ML-r²SCAN gives tetragonal CrBiGeO5 (space group I-4, #82) a static dielectric constant of 26.6.
ML-r²SCAN predicts that a neutral Ag vacancy in Ba2Ag3N9 (space group P63/mmc) (Ag-rich) has a formation enthalpy of 0.24 eV.
ML-r2SCAN+U gives monoclinic CrLiSrF6 (space group P21/c, #14) an estimated band gap of 4.08 eV.
ML-r²SCAN predicts that triclinic Ni3Co6NbSb5P (space group P1, #1) has a ΔEf of -0.17 eV atom⁻¹.